Machine-learning estimates:

ML-r²SCAN predicts that orthorhombic ZrRu (No. 51) has a ρλ product along the least favorable axis of 20.1 ×10⁻¹⁶ Ω m². ML-r²SCAN gives orthorhombic Hf2Cu3Si4Au3 (No. 32) a volumetric mass density of 11.1 g/cc. ML-r2SCAN+rVV10 and r2SCAN gives Cs4Ag8I4Br7Cl (P21/m) a polaron mass for holes of 3.47 m_0. ML-r²SCAN predicts that tetragonal TaNi9Ga2 (No. 123) has a tensile modulus of 260 GPa. ML-r²SCAN gives cubic Te2RuSe3O3 (No. 198) an αe of 1.72. ML-r2SCAN+rVV10 gives monoclinic In2Te5 (No. 12) an elastic modulus c13 of 8 GPa. ML-r²SCAN predicts that tetragonal Y2MgPt4Ga3 (No. 115) has a ρλ product along the least favorable axis of 19.1 ×10⁻¹⁶ Ω m². ML-r²SCAN predicts that tetragonal La4Mn3RuHg4 (No. 115) has a d ln μ/d ln V of the magnetic moment μ of 0.37. ML-r2SCAN+rVV10 shifted to the HSE06 gap predicts that monoclinic GaPaCl6 (No. 12) has a n at 589 nm of 2.02. ML-r2SCAN+rVV10 gives Mg2Ag3Sn6TeAu8Se2 (Cm) a reflectance at 633 nm of 56.9 %. ML-r²SCAN predicts that orthorhombic HfSc8ZnSi16Ru4 (No. 25) has an atomic volume of 16.2 Å³ per atom. ML-r2SCAN+rVV10 predicts that orthorhombic Ag2GeTeS2 (No. 36) has a predicted smallest valence-to-conduction band separation at the same k-point of 0.87 eV. ML-r2SCAN+U gives monoclinic Fe3O2F5 (No. 9) a ZPE of 58.9 meV atom⁻¹. ML-r²SCAN predicts that tetragonal AcFeNiGe2 (No. 119) has an absolute spin polarisation at the Fermi level of 0.0 %. ML-r²SCAN gives Pr3Ge2O7Cl3 (P21) (at 300 K) a polycrystalline lattice thermal conductivity (100 nm grain size) of 1.22 W/mK. ML-r²SCAN gives orthorhombic Sc5Ru6Si (No. 71) a reflectance at 633 nm of 38.4 %. ML-r²SCAN predicts that orthorhombic Sc3Mg2Ru (No. 65) has an absorptive part of the interband relative permittivity at 3 eV of 11.6. ML-r²SCAN predicts that CaMn2Ga2Mo7C3 (R3m) has a CIE L* of 78.8. ML-r²SCAN gives tetragonal Zn3NiPd2 (No. 123) a universal anisotropy index A^U of 2.11. ML-r²SCAN gives tetragonal B5Te4 (No. 87) an absorptive part of the interband relative permittivity at 5 eV of 9.5. ML-r²SCAN gives a neutral Zn vacancy defect in cubic MgZn3Te4 (No. 215) (zinc chemical potential at its upper limit) an unrelaxed E_form of 3.00 eV. ML-r2SCAN+rVV10 predicts that orthorhombic Nd6In2O (No. 29) has a volumetric mass density of 7.20 g/cc. ML-r²SCAN gives monoclinic Y2Sc2Rh (No. 15) an absorptive part of the interband relative permittivity at 1 eV of 32.0. ML-r²SCAN gives a neutral Te vacancy defect in hexagonal NiTe (No. 194) (tellurium chemical potential at its upper limit) a net moment change of 0.00 Bohr magnetons.